Estimated by a model fitted to DFT

Within estimated r2SCAN+rVV10, cobalt monoboride (210) deposited on silver chloride (110) (remark: this method failed a lab check: work of separation) is found to have a W_sep of 1.32 J/m².

Within estimated r2SCAN+rVV10, a film of beryllium (0001) on X1 oxyorthosilicate-type lanthanum oxyorthosilicate (100) (remark: this method failed a lab check: a work of adhesion's change between two substrates) is found to have a W_sep of 1.11 J/m².

Within estimated r2SCAN+rVV10, Fm-3m YSb(100) on Fm-3m Au(100) is found to have a W_sep of 1.74 J/m².

Within estimated r2SCAN+rVV10, magnesium germanide (111) deposited on germanium (110) is found to have a W_sep of 1.02 J/m².

Im-3m Mo(110) on Pm-3m LaZn(110) was studied in estimated r2SCAN+rVV10, where its W_sep equals 3.05 J/m².

iridium (110) deposited on trinickel diselenide (10-11) was studied in estimated r2SCAN+rVV10, where its W_sep equals 2.89 J/m².

Within estimated r2SCAN+rVV10, Im-3m Na(111) on P6/mmm LaCu2(10-11) is found to have a W_sep of 0.9 J/m².

Within estimated r2SCAN+rVV10, scandium diboride (10-11) deposited on TiAlN2 (001) [rock salt (100)] is found to have a W_sep of 2.62 J/m².

NbRu (101) deposited on PtCoO2 (0001) was studied in estimated r2SCAN+rVV10, where its W_sep equals 6.59 J/m².

Within estimated r2SCAN+rVV10, scandium phosphate (110) deposited on cobalt(II) fluoride (101) is found to have a W_sep of 1.08 J/m².

Within estimated r2SCAN+rVV10, a film of lead (111) on orthorhombic perovskite-type yttrium orthoaluminate (010) (remark: this method failed a lab check: a work of adhesion's change between two substrates) is found to have a W_sep of 1.13 J/m².

CuAu3 (110) deposited on HoRh (100) was studied in estimated r2SCAN+rVV10, where its W_sep equals 3.48 J/m².

dimolybdenum carbide (010) deposited on magnesium antimonate (101) was studied in estimated r2SCAN+rVV10 (remark: this method failed a lab check: work of separation), where its W_sep equals 2.77 J/m².

ditantalum boride (001) deposited on praseodymium dihydride (111) was studied in estimated r2SCAN+rVV10, where its W_sep equals 2.5 J/m².

Within estimated r2SCAN+rVV10, a film of niobium (110) on B-terminated aluminium diboride-type titanium diboride (0001) (remark: this method has passed no lab check, and failed one on pairs that react) is found to have a W_sep of 6.96 J/m².

zirconium disilicide (021) deposited on Sr2PdO3 (001) was studied in estimated r2SCAN+rVV10 (remark: this method failed a lab check: work of separation), where its W_sep equals 1.27 J/m².

Cmcm ZrGe2(010) on Fd-3m YNi2(100) was studied in estimated r2SCAN+rVV10, where its W_sep equals 3.09 J/m².

Within estimated r2SCAN+rVV10, Bi3Se4 (0001) deposited on InGaO3 (0001) (remark: this method failed a lab check: work of separation) is found to have a W_sep of 0.28 J/m².

rhodium (100) deposited on Hf3Te2 (001) was studied in estimated r2SCAN+rVV10, where its W_sep equals 1.83 J/m².

praseodymium oxybromide (001) deposited on calcium telluride (100) was studied in estimated r2SCAN+rVV10, where its W_sep equals 0.22 J/m².

Within estimated r2SCAN+rVV10, rhenium (0001) deposited on monoclinic hafnium oxide (10-1) (remark: this method failed a lab check: work of separation) is found to have a W_sep of 1.77 J/m².

ZrNi3 (10-10) deposited on LaNi2 (100) was studied in estimated r2SCAN+rVV10, where its W_sep equals 3.57 J/m².

Within estimated r2SCAN+rVV10, dimolybdenum carbide (101) deposited on CsS (011) (remark: this method failed a lab check: work of separation) is found to have a W_sep of 0.91 J/m².

calcium magnesium nitride (10-11) deposited on platinum(II) sulfide (001) was studied in estimated r2SCAN+rVV10, where its W_sep equals 0.61 J/m².